Task: estimate the ML model of a dielectric-dependent hybrid + SOC result for the junction between BiScO3 and SrHfO3 (substrate: BiLuO3(001)) (remark: this method failed a lab check).
Answer: electron barrier from the first layer into the second 1.89 eV

Q: What does an ML model of a dielectric-dependent hybrid + SOC give for the junction between β-Al0.25In0.25Ga1.5O3 and β-Al1.25Ga0.75O3 (substrate: β-Ga2O3(−201)) (remark: this method failed a lab check)?
A: The electron barrier from the first layer into the second is 0.90 eV.

Q: What does an ML model of a dielectric-dependent hybrid + SOC give for the junction between β-Al0.25In0.25Ga1.5O3 and β-In0.25Ga1.75O3 (substrate: β-Al0.5Ga1.5O3(010)) (remark: this method failed a lab check)?
A: The electron barrier from the first layer into the second is -0.23 eV.

Q: What does an ML model of a dielectric-dependent hybrid + SOC give for the junction between β-Al1.5Ga0.5O3 and β-Ga2O3 (substrate: β-Al1.25Ga0.75O3(−201)) (remark: this method failed a lab check)?
A: The electron barrier from the first layer into the second is -1.32 eV.

Q: What does an ML model of a dielectric-dependent hybrid + SOC give for the junction between Y0.5Bi0.5LuO3 and Ba0.5Sr0.5HfO3 (substrate: NdScO3(001)) (remark: this method failed a lab check)?
A: The electron barrier from the first layer into the second is 0.25 eV.

Q: What does an ML model of a dielectric-dependent hybrid + SOC give for the junction between β-AlIn0.25Ga0.75O3 and β-In0.25Ga1.75O3 (substrate: β-Al0.5In0.25Ga1.25O3(010)) (remark: this method failed a lab check)?
A: The electron barrier from the first layer into the second is -0.83 eV.

Task: estimate the ML model of a dielectric-dependent hybrid + SOC result for the junction between Ba0.5Pb0.5HfO3 and KNbO3 (substrate: CaZrO3(001)) (remark: this method failed a lab check).
Answer: electron barrier from the first layer into the second -1.54 eV

Q: What does an ML model of a dielectric-dependent hybrid + SOC give for the junction between β-Al0.5Ga1.5O3 and β-Al1.25In0.5Ga0.25O3 (substrate: β-Al0.25Ga1.75O3(010)) (remark: this method failed a lab check)?
A: The electron barrier from the first layer into the second is -0.13 eV.

Task: estimate the ML model of a dielectric-dependent hybrid + SOC result for the junction between Ba0.5Pb0.5Hf0.25Sn0.75O3 and Ba0.5Sr0.5ZrO3 (substrate: PbHfO3(001)) (remark: this method failed a lab check).
Answer: electron barrier from the first layer into the second 0.85 eV

Task: estimate the ML model of a dielectric-dependent hybrid + SOC result for the junction between PbSn0.25Ti0.75O3 and SrHf0.75Sn0.25O3 (substrate: SrTiO3(001)) (remark: this method failed a lab check).
Answer: electron barrier from the first layer into the second 2.78 eV

Q: What does an ML model of a dielectric-dependent hybrid + SOC give for the junction between PbHfO3 and SrZrO3 (substrate: BaSnO3(001)) (remark: this method failed a lab check)?
A: The electron barrier from the first layer into the second is 1.29 eV.

Q: What does an ML model of a dielectric-dependent hybrid + SOC give for the junction between KTaO3 and NaNbO3 (substrate: SrTiO3(001)) (remark: this method failed a lab check)?
A: The electron barrier from the first layer into the second is -0.28 eV.

Task: estimate the ML model of a dielectric-dependent hybrid + SOC result for PbHf0.25Sn0.75O3/BaZrO3 on Na0.5Ag0.5NbO3(001) (remark: this method failed a lab check).
Answer: electron barrier from the first layer into the second 0.97 eV

Task: estimate the ML model of a dielectric-dependent hybrid + SOC result for the junction between Ba0.5Pb0.5Hf0.75Sn0.25O3 and Ba0.5Ca0.5SnO3 (substrate: Ba0.5Pb0.5Hf0.75Sn0.25O3(001)) (remark: this method failed a lab check).
Answer: electron barrier from the first layer into the second -1.86 eV

Q: What does an ML model of a dielectric-dependent hybrid + SOC give for the junction between NaTaO3 and PbSn0.25Ti0.75O3 (substrate: SrGeO3(001)) (remark: this method failed a lab check)?
A: The electron barrier from the first layer into the second is -0.52 eV.

Q: What does an ML model of a dielectric-dependent hybrid + SOC give for the junction between β-Al0.75Ga1.25O3 and β-Al0.25In0.25Ga1.5O3 (substrate: β-AlIn0.25Ga0.75O3(010)) (remark: this method failed a lab check)?
A: The electron barrier from the first layer into the second is -0.81 eV.